Estimates, from a fitted model

ML-estimated highest phonon frequency [meV]:
NaSi2P2 = 68
K₂PdBr₆ = 32
Y₃W(ClO₂)₃ (P6₃/m, #176) = 95
FeNiO₆Te = 94
PtC = 120
V₂N = 81
Ba₃NiIrO₆ = 81
YInGeP₂O₇ = 130